## HgMg₂Te₃ in Cc, substitutional Al impurity at the Mg site (Al_Mg)
ML-r2SCAN+rVV10 with HSE06 band edges results
remark: further charges may be stable
acceptor ionization energy (0/-): 1.96 eV

## Zn₂TeO in Cm, Te on the Zn site (Te_Zn)
ML-DD-RSH-CAM results
remark: further charges may be stable
acceptor ionization energy (0/-): 1.25 eV

## WMoS4 in P-3m1, Nb on Mo's site
ML-r2SCAN+rVV10 with HSE06 band edges results
remark: further charges may be stable
acceptor ionization energy (0/-): 0.09 eV

## Bi₂S₆O₂₁ in P-1, substitutional Pb impurity at the Bi site (Pb_Bi)
ML-HSE06 results
remark: further charges may be stable
acceptor ionization energy (0/-): 1.06 eV

## Gd₂BaO₄ in Pnma, substitutional K impurity at the Ba site (K_Ba)
ML-r2SCAN with HSE06 band edges results
remark: further charges may be stable
acceptor ionization energy (0/-): 0.80 eV

## ordered GaSe₀.₅S₂.₅ in P1, Se on the S site (Se_S)
ML-HSE06 results
remark: further charges may be stable
acceptor ionization energy (0/-): 2.19 eV

## Cd4P6O19 in P-1, N on O's site
ML-HSE06 results
remark: further charges may be stable
acceptor ionization energy (0/-): 1.82 eV

## CaLi₂Te₂ in P-3m1, Te on the Ca site (Te_Ca)
ML-r2SCAN with HSE06 band edges results
remark: further charges may be stable
acceptor ionization energy (0/-): 1.78 eV

## AlAuS₂ in Cmme, Au vacancy (V_Au)
ML-HSE06 results
remark: further charges may be stable
acceptor ionization energy (0/-): 0.14 eV

## Tc₂CaO₅ in P2₁/c, Tc vacancy (V_Tc)
ML-HSE06 results
remark: further charges may be stable
acceptor ionization energy (0/-): 0.97 eV

## Mg6TiO8 in Fm-3m, Li on Mg's site
ML-DD-RSH-CAM results
remark: further charges may be stable
acceptor ionization energy (0/-): 2.02 eV

## Pb₄SrO₅ in C2/m, substitutional Al impurity at the O site (Al_O)
ML-r2SCAN with HSE06 band edges results
remark: further charges may be stable
acceptor ionization energy (0/-): 1.82 eV

## MoSeS in P63mc, Ho on Mo's site
ML-HSE06 results
remark: further charges may be stable; 4f levels left out
acceptor ionization energy (0/-): 0.20 eV

## Pt₂Ba₅O₉ in P321, substitutional N impurity at the O site (N_O)
ML-r2SCAN with HSE06 band edges results
remark: further charges may be stable
acceptor ionization energy (0/-): 1.73 eV

## InO in I4/mmm, N on O's site
ML-r2SCAN with HSE06 band edges results
remark: further charges may be stable
acceptor ionization energy (0/-): 0.62 eV

## WTa₂EuS₆ in P-6, S on the W site (S_W)
ML-HSE06 results
remark: further charges may be stable
acceptor ionization energy (0/-): 0.68 eV

## ordered MgSe₀.₂S₀.₈ in I4/mmm, substitutional Rh impurity at the Mg site (Rh_Mg)
ML-r2SCAN with HSE06 band edges results
remark: further charges may be stable
acceptor ionization energy (0/-): 2.53 eV

## WSr₃N₄ in Pmn2₁, substitutional O impurity at the N site (O_N)
ML-HSE06 results
remark: further charges may be stable
acceptor ionization energy (0/-): 2.95 eV

## Na3BiS4 in I-42m, Na on Bi's site
ML-HSE06 results
remark: further charges may be stable
acceptor ionization energy (0/-): 1.33 eV

## RaO₂ in C2/c, substitutional La impurity at the O site (La_O)
ML-r2SCAN with HSE06 band edges results
remark: further charges may be stable
acceptor ionization energy (0/-): 2.89 eV

## Ga₃ZnON₃ in P1, substitutional C impurity at the N site (C_N)
ML-r2SCAN with HSE06 band edges results
remark: further charges may be stable
acceptor ionization energy (0/-): 0.91 eV

## V₂ZrMgO₈ in I-4m2, vanadium on the Zr site
ML-r2SCAN with HSE06 band edges results
remark: further charges may be stable
acceptor ionization energy (0/-): 2.48 eV

## VLuO₄ in I4₁/amd, substitutional Ga impurity at the Lu site (Ga_Lu)
ML-HSE06 results
remark: further charges may be stable
acceptor ionization energy (0/-): 4.20 eV

## A-type Dy2O3, Cu atom occupying a Dy lattice site
ML-DD-RSH-CAM results
remark: further charges may be stable; 4f levels left out
acceptor ionization energy (0/-): 2.23 eV